Machine-learning estimates for real and hypothetical materials (not simulated directly)

ML-DD-r2SCANH run on Rb2Na7ZrSc7S18 in P-1 finished: DD-r2SCANH minimum direct gap minus fundamental gap = 0.063 eV
ML-DD-r2SCANH with spin-orbit coupling run on LiAlGeSiN4 in I-4 finished: DD-r2SCANH minimum direct gap minus fundamental gap = 0.187 eV
ML-DD-r2SCANH with spin-orbit coupling run on RbHSe4 in Pna2_1 finished: DD-r2SCANH minimum direct gap minus fundamental gap = 0.038 eV
ML-DD-r2SCANH with spin-orbit coupling run on Zn25Te12Se5S8 in P4_2 finished: DD-r2SCANH minimum direct gap minus fundamental gap = 0.000 eV
ML-DD-r2SCANH with spin-orbit coupling run on Pb2TiMnO6 in R3 finished: DD-r2SCANH minimum direct gap minus fundamental gap = 0.069 eV
ML-DD-r2SCANH with spin-orbit coupling run on Pb2NiUO6 in P2_1/c finished: DD-r2SCANH minimum direct gap minus fundamental gap = 0.037 eV
ML-DD-r2SCANH with spin-orbit coupling run on LiBeLaF6 in P-31c finished: DD-r2SCANH minimum direct gap minus fundamental gap = 0.023 eV
ML-DD-r2SCANH with spin-orbit coupling run on MgSO4 in Pna2_1 finished: DD-r2SCANH minimum direct gap minus fundamental gap = 0.004 eV
ML-DD-r2SCANH with spin-orbit coupling run on Y2GaN3 in C2/c finished: DD-r2SCANH minimum direct gap minus fundamental gap = 0.063 eV
ML-DD-r2SCANH with spin-orbit coupling run on Sc3BiS6 in I4/mmm finished: DD-r2SCANH minimum direct gap minus fundamental gap = 0.152 eV
ML-DD-r2SCANH with spin-orbit coupling run on GaAl3Se6 in P21 finished: DD-r2SCANH minimum direct gap minus fundamental gap = 0.035 eV
ML-DD-r2SCANH with spin-orbit coupling run on Na2TaTi2Cd2SbO12 in C2/m finished: DD-r2SCANH minimum direct gap minus fundamental gap = 0.051 eV